# Estimates from a network trained on simulations (not first-principles results)

When P-62m TaN(11-20) on I41/amd ScPO4(100) is calculated with ML-r²SCAN+rVV10 (remark: this method failed a lab check), the work of separation is 0.8 J/m2.
When rutile-structured GeO2(101) covered by Pd(001) is calculated with ML-r²SCAN+rVV10 with HSE06 band edges, the Schottky barrier Φ_n is 1.0 eV.